Estimates, from a fitted model

ML-estimated formation enthalpy [eV atom⁻¹]
Hf0.94Mn0.06O2.87 = -2.85
Te2As2O9 = -1.29
Cu6 P4 S9 = -0.28
K3 N1 O3 W1 (space group No. 31) = -1.78
AlCr = -0.16
CoCu = 0.07
Cs4CdCl6 = -2.08
Pb2.7Sn0.3O4 = -1.19
Cs2KYbI6 = -1.72
CaPbO3 (calcium metaplumbate) = -1.99
Na3VO4 (trisodium vanadate) = -2.31
B3N2 = -0.81
Cl2 H1 Tl1 (space group No. 44) = -0.87
CeC (cerium monocarbide) = -0.47
Sn1.03Te0.9S0.1 = -0.32
As2 Ir1 O7 = -1.20
SrSn2Se5 = -0.86
Ca4 F6 O1 = -4.06
K2AsF7 = -2.70
Pd3 Si1 = -0.62
F4 Rb1 Y1 = -3.99
TeBr4 (tellurium tetrabromide) = -0.39
Ga1 H6 Na3 = -0.18
As4 Ge1 O15 Sc2 = -2.12
Sb3 Se4 = -0.25
NaGaH2CO5 (space group No. 74) = -1.71
S3 Tb1 = -1.56
Ga13V5 = -0.17
Na3PO4 (space group Pmn21) = -2.52
Cl4 I3 In1 Pb2 = -0.98
Er1 Sc1 = -0.11
Ag3As (silver arsenide) = 0.03